# Estimates from a network trained on simulations for materials that may not exist (not first-principles results)

ML-r2SCAN+rVV10 predicts that Ba$_2$MgCaS$_4$ in P2/m (remark: without LO-TO splitting) has a top zone-centre optical mode of 299 cm⁻¹.
ML-r²SCAN predicts that Ba5Zn4ReW in Immm has a bulk elastic modulus of 24 GPa.
ML-r2SCAN with HSE06 band edges predicts that the Fe$_\text{W}$ defect in WMo$_2$Te$_4$Se$_2$ in P3m1 (remark: further charges may be stable) has a (+1/0) donor level above the valence band of 0.3 eV.
ML-r2SCAN+rVV10 with HSE06 band edges predicts that interstitial H in Bi2Te3 in C2/m (in the growth that favours it most) (remark: further charges may be stable) has a ΔH$_f$ (E$_F$ = E$_{VBM}$ + E$_g$/2) of 1.1 eV.